Estimates for ideal, clean interfaces

* Cu3Au(111) on ZrSi2(001) (C49 structure): surrogate r2SCAN+rVV10 (remark: this method has passed no lab check, and failed one on pairs that react) work of separation 2.7 J/m^2
* cubic SrF2 (111) covered by tetragonal Ta4N5 (100): surrogate r2SCAN+rVV10 (remark: this method failed a lab check: work of separation) work of separation 1.4 J/m^2
* orthorhombic HfGe2 (001) covered by hexagonal NiSb (10-10): surrogate r2SCAN+rVV10 work of separation 1.3 J/m^2
* Fm-3m Rh(111) on Cmcm TaB(111): surrogate r2SCAN+rVV10 work of separation 5.4 J/m^2